Machine-learning estimates

| crystal | space group | system | method | remark | result |
|---|---|---|---|---|---|
| (SiO2)0.933(Y2O3)0.021(SrO)0.031(Al2O3)0.016 glass | - | - | ML-r²SCAN | a learned potential made the glass | ΔE_form -2.97 eV/atom |
| Cd1 F3 | Pbam, #55 | - | ML-r²SCAN+U | - | hole effective mass 3.9 m_e |
| Co1 Mn1 Se1 Si1 | P-62m, #189 | (10-10) slab | ML-r²SCAN | - | surface formation energy 0.76 J/m2 |
| Cl3 Ge1 H4 P1 | R3m, #160 | - | ML-HSE06 with spin-orbit coupling where it matters, averaged at 300 K, over all directions | - | avg. m_h* at the HSE06 level 0.38 m_e |